crystal & functional & remark & unrelaxed work of adhesion [J/m2] \\
\hline
Cd₃Pt/ZrO₂ gate stack & ML-r²SCAN & a learned potential made the glass & 0.74 \\
OsTi/SiO₂ gate stack & ML-r²SCAN & a learned potential made the glass & 2.44 \\
crystalline RhW/ZrO₂ gate stack & ML-r²SCAN & a learned potential made the glass & 2.86 \\
largely disordered Ca₃Ta/Al₂O₃ gate stack & ML-r²SCAN & a learned potential made the glass & 3.63 \\
crystalline Hf₃W/Al₂O₃ gate stack & ML-r²SCAN & a learned potential made the glass & 4.05 \\
largely disordered LuZr on amorphous Al2O3 with 4.5 O/nm² between them & ML-r²SCAN & a learned potential made the glass & 3.78 \\
Ag3Ti on amorphous HfO2 with 2 O/nm² between them & ML-r²SCAN & a learned potential made the glass & 2.73 \\
crystalline HfTa/ZrO₂ gate stack & ML-r²SCAN & a learned potential made the glass & 4.24 \\
Ba₃Al/SiO₂ gate stack & ML-r²SCAN & a learned potential made the glass & 2.75 \\
Be₃Si/ZrO₂ gate stack & ML-r²SCAN & a learned potential made the glass & 3.02 \\
Co₃Nb/SiO₂ gate stack & ML-r²SCAN & a learned potential made the glass & 1.36 \\
crystalline MoBaC₂/Al₂O₃ gate stack & ML-r²SCAN & a learned potential made the glass & 2.01 \\
Ir₃Ag/ZrO₂ gate stack & ML-r²SCAN & a learned potential made the glass & 1.18 \\
crystalline Zr3TaN4 on amorphous SiO2 & ML-r²SCAN & a learned potential made the glass & 0.50 \\
Sb₃Pd/Al₂O₃ gate stack & ML-r²SCAN & a learned potential made the glass & 0.19 \\
AuSc/Al₂O₃ gate stack & ML-r²SCAN & a learned potential made the glass & 2.82 \\
W₃Ti/HfO₂ gate stack & ML-r²SCAN & a learned potential made the glass & 3.39 \\
crystalline V₃NbC₄/ZrO₂ gate stack & ML-r²SCAN & a learned potential made the glass & 1.39 \\
crystalline TaV/HfO₂ gate stack, interfacial oxygen 7 nm⁻² & ML-r²SCAN & a learned potential made the glass & 2.89 \\
LuPt/HfSiO₄ gate stack, interfacial oxygen 4.5 nm⁻² & ML-r²SCAN & a learned potential made the glass & 2.57 \\
largely disordered Y₃Pt/Al₂O₃ gate stack & ML-r²SCAN & a learned potential made the glass & 4.13 \\
crystalline Ti3Pt on amorphous Al2O3 & ML-r²SCAN & a learned potential made the glass & 3.86 \\
Zn3Ta on amorphous ZrO2 with 7 O/nm² between them & ML-r²SCAN & a learned potential made the glass & 2.98 \\
crystalline Pd/Al₂O₃ gate stack & ML-r²SCAN & a learned potential made the glass & 0.98 \\
GaZr/Al₂O₃ gate stack, interfacial oxygen 7 nm⁻² & ML-r²SCAN & a learned potential made the glass & 2.67 \\
Si₃Ru/ZrO₂ gate stack & ML-r²SCAN & a learned potential made the glass & 1.84 \\
TaSr on amorphous HfO2 with 4.5 O/nm² between them & ML-r²SCAN & a learned potential made the glass & 2.78 \\
BaTl/ZrO₂ gate stack, interfacial oxygen 7 nm⁻² & ML-r²SCAN & a learned potential made the glass & 2.99 \\
crystalline HfMoC₂/HfO₂ gate stack & ML-r²SCAN & a learned potential made the glass & 1.99 \\
HfZr on amorphous Al2O3 with 7 O/nm² between them & ML-r²SCAN & a learned potential made the glass & 2.49 \\
crystalline W₃Zn/HfO₂ gate stack, interfacial oxygen 7 nm⁻² & ML-r²SCAN & a learned potential made the glass & 2.76 \\
Os₃La/HfO₂ gate stack & ML-r²SCAN & a learned potential made the glass & 2.57 \\